## SiAs2S5(100) surface (#113)
ML-r2SCAN+rVV10 results
surface energy per unit area: 0.17 J/m2